Machine-learning estimates, not calculations

Calculations on the Ba_Hf–Ti_Hf pair in hafnium oxide (HfO2) in #29 with ML-estimated hybrid DFT (HSE06) (remark: shallow levels aren't counted) yield a transition level ε(−2/−3) measured from the VBM of 4.32 eV.

With ML-hybrid DFT (HSE06), we obtain for the Ti_Si–Ni_i pair in 4H-silicon carbide (remark: shallow levels aren't counted) a transition level ε(+2/+1) measured down from the CBM of 2.99 eV.

With ML-estimated hybrid DFT (HSE06), we obtain for the Be_Si–C_Si pair in beta-silicon nitride in #176 (remark: shallow levels aren't counted) a transition level ε(−2/−4) measured from the VBM of 5.07 eV.

Calculations on Ge on Ga's site next to interstitial H in zinc-blende GaAs in F-43m with ML-predicted hybrid DFT (HSE06) (remark: shallow levels aren't counted) yield a transition level ε(+2/0) measured down from the CBM of 0.98 eV.

Calculations on the Hf_Al–Sn_Al pair in 2H-aluminum nitride with estimated hybrid DFT (HSE06) (remark: shallow levels aren't counted) yield a transition level ε(−1/−2) measured from the VBM of 5.39 eV.

Calculations on Ba on La's site next to Hf on Al's site in rhombohedral LaAlO3 in R-3c with ML-hybrid DFT (HSE06) yield an Eb (energy cost of separating the pair) for Fermi energy at mid-gap of 0.21 eV.

Calculations on the Sn_Ga–Li_i pair in wurtzite gallium nitride in #186 with ML-hybrid DFT (HSE06) yield an Eb (energy cost of separating the pair) for neutral pair from neutral constituents of -0.13 eV.

Calculations on vacancy-assisted diffusion of substitutional iron on zinc sites in wurtzite zinc oxide in #186 (q=-3) with estimated hybrid DFT (HSE06) yield a migration barrier of 1.04 eV.

With ML-predicted DFT (r2SCAN), we obtain for vacancy-assisted diffusion of substitutional yttrium on zinc sites in zinc-blende ZnTe in #216 (q=-1) a migration barrier of 1.48 eV.

Calculations on the I_P–O_P pair in zinc-blende gallium phosphide with surrogate hybrid DFT (HSE06) (remark: shallow levels aren't counted) yield a transition level ε(+1/−1) measured from the VBM of 2.2 eV.

With surrogate hybrid DFT (HSE06), we obtain for the C_O–Zr_Sc pair in cubic scandium oxide in #206 (remark: shallow levels aren't counted) a transition level ε(+2/+1) measured down from the CBM of 3.01 eV.

With ML-hybrid DFT (HSE06), we obtain for the C_O–Nb_Si pair in quartz (silica) in #154 an Eb (energy cost of separating the pair) for Fermi energy at the valence band edge of -0.69 eV.

With ML-predicted hybrid DFT (HSE06), we obtain for the I_S–V_S pair in 2H-molybdenum disulfide an Eb (energy cost of separating the pair) for (I_S–V_S)^-1 formed from I_S^+1 + V_S^-2 of 1.04 eV.

With ML-estimated hybrid DFT (HSE06), we obtain for the Fe_La–Si_O pair in hexagonal lanthanum oxide in #164 an Eb (energy cost of separating the pair) for neutral pair from neutral constituents of 2.19 eV.

With surrogate DFT (r2SCAN), we obtain for Mn_i migration in ordered zinc-blende GaInAs2 in #115 (q=+1) a migration barrier of 0.4 eV.

With ML-hybrid DFT (HSE06), we obtain for the F_Se–S_Se pair in 2H-tungsten diselenide (remark: shallow levels aren't counted) a transition level ε(0/−1) measured from the VBM of 1.35 eV.